Values estimated by a neural network for real and hypothetical materials (not calculations)

- PbHg2F6 [Cmce, No. 64], F hopping between interstitial positions, ion charge: -1, path: the easiest: ML-HSE06 on a learned potential's paths diffusion barrier 0.44 eV
- Zr4NiAs4Rh3 [R-3m, No. 166], As hopping between interstitial positions, path: the easiest: ML-r2SCAN on a learned potential's paths diffusion barrier 0.96 eV